These calculated values have been blurred a little, so none is exact.

Note that the approximate DFT-HSE06 metastable transition level above valence band (-4/-5) for Ti_Hf-N_O in orthorhombic HfO2 (Pca21, No. 29) is about 6.32 eV.
In the approximate DFT-HSE06 description of Vac_Te-Cl_Te in CdTe, the metastable transition level above valence band (+3/+2) is about 1.2 eV.
For reference, the approximate DFT-r2SCAN metastable transition level above valence band (0/-1) for H_i-H_i in monoclinic HfO2 is about 4.93 eV.
Question: For Vac_In-Mo_In in bixbyite In2O3 (Ia-3, No. 206), what is the metastable transition level above valence band (+1/0) in approximate DFT-r2SCAN? Answer: 0.45 eV.
If you need the metastable transition level above valence band (+3/+2) for P_In-O_P in InP, approximate DFT-HSE06 gives about 0.51 eV.
The approximate DFT-r2SCAN number for the metastable transition level above valence band (0/-1) of N on O's site next to a vacancy of La in rhombohedral LaAlO3 (R-3c) (remark: the host may rearrange around N_O–v_La(0)) is about 1.22 eV.
Approximate DFT-HSE06 puts the metastable transition level above valence band (0/-1) for a vacancy of O next to interstitial H in alpha-quartz SiO2 (P3221) at 4.87 eV.
The metastable transition level above valence band (-2/-3) for Vac_O-Al_Hf in monoclinic HfZrO4 (Pc, No. 7, modeled as an ordered alloy), according to approximate DFT-HSE06, is 4.9 eV.
Based on approximate DFT-r2SCAN, the metastable transition level above valence band (+2/+1) for F on O's site next to interstitial H in MgO (Fm-3m) is estimated at about 4.4 eV.
Based on approximate DFT-r2SCAN, the metastable transition level above valence band (+1/0) for Sn_Zn-S_O in ZnO is estimated at 1.7 eV.
For the metastable transition level above valence band (-2/-3) of Ge_Zr-Ga_Zr in baddeleyite (ZrO2), approximate DFT-r2SCAN yields about 3.24 eV.
For reference, the approximate DFT-r2SCAN metastable transition level above valence band (0/-1) for F_i-C_Si in Si is 0.56 eV.
Going by approximate DFT-HSE06, the metastable transition level above valence band (+3/+2) for S_O-Li_Ga in beta-Ga2O3 (C2/m, No. 12) should be about 1.3 eV.
The metastable transition level above valence band (0/-1) obtained with approximate DFT-r2SCAN for Vac_Y-Zr_Y in cubic Y2O3 (Ia-3, No. 206) is 0.84 eV.
